Machine-learning estimates, not calculations

4H-SiC, substitutional O on the C site next to a single Cl atom replacing Si by ML-HSE06 => binding energy (positive if they attract) (Cl_Si(+1) + O_C(+1) → Cl_Si–O_C(+2)) 2.29 eV
wurtzite GaN, Ti_Ga substitutional defect and Be on the Ga sublattice on neighbouring sites by ML-HSE06 => neutral complex dissociation energy 3.04 eV
Ga2O3, Te in interstitial configuration carrying total charge +2, β-phase by ML-estimated r2SCAN => migration barrier 0.73 eV
α-Al2O3, carbon substituting for oxygen next to lithium replacing an aluminum atom by ML-estimated HSE06 (remark: shallow levels aren't counted) => ε(+2/+1) measured down from the conduction band edge 5.71 eV
monoclinic ZrO2, nearest-neighbour configuration of a single Al atom replacing Zr and substitutional Re on the Zr site by ML-estimated HSE06 => equilibrium binding energy at the host's own trapped hole's level -0.01 eV
silicon, interstitial Co immediately neighbouring the Co_i defect by estimated HSE06 (remark: shallow levels aren't counted) => energy of the +1/0 transition above the valence band top 0.77 eV
cubic Y2O3 (space group Ia-3), lithium atom at an interstitial site beside zinc at an yttrium site by ML-estimated HSE06 (remark: shallow levels aren't counted) => +2/+1 transition level relative to the CBM (downward) 5.11 eV
cassiterite (SnO2), Lu on Sn's site next to P on O's site by ML-estimated HSE06 => binding energy (positive if they attract) (Lu_Sn(-1) + P_O(+5) → Lu_Sn–P_O(+4)) 2.67 eV